orthorhombic Be<sub>8</sub>AgSn<sub>7</sub>GeAs<sub>16</sub>P<sub>2</sub> in #67 by ML-HSE06 => estimated VBM–CBM gap 0.00 eV
crystalline NbTaN<sub>2</sub>/amorphous SiO<sub>2</sub> by ML-r2SCAN (remark: a learned potential made the glass; this method failed a lab check) => metal gate effective work function 4.73 eV
Tl2HgBiI6 in Fm-3m, (110) surface by ML-r2SCAN+rVV10 => electron work function 4.92 eV
RbKBe2Cl6 in C2/c by ML-r2SCAN+rVV10 => heat of formation -1.99 eV atom⁻¹
trigonal SrGa<sub>2</sub>Ge<sub>2</sub> in #164, gallium–germanium anti-site defect pair, charge: 0 by ML-r2SCAN => swap energy ΔE<sub>swap</sub> for two nearby atoms 0.78 eV
ZrMo<sub>2</sub>/Ge(111) by ML-r2SCAN => interfacial energy γ -0.01 J/m2
MnPt(001) on a LaMg(110) substrate by ML-r2SCAN+rVV10 (remark: this method failed a lab check) => work of interfacial separation 3.64 J/m2
tetragonal AmSbS<sub>3</sub>ClF<sub>2</sub> in #115 by ML-HSE06 => estimated VBM–CBM gap 0.13 eV
O2NiPd3As4 in P-4m2 by ML-r2SCAN => estimated VBM–CBM gap 0.00 eV
Zr in P6/mmm, dilute Cs solute by ML-r2SCAN => solution energy E<sub>sol</sub> (elemental solute reference) 3.25 eV
LaInO3 in Pnma, O migration by the vacancy mechanism, charge: -2, path: the easiest by ML-r2SCAN on a learned potential's paths => E<sub>mig</sub> 0.50 eV
monoclinic Bi<sub>12</sub>MgGa<sub>11</sub>S<sub>48</sub> in #12 by ML-HSE06 => estimated VBM–CBM gap 0.13 eV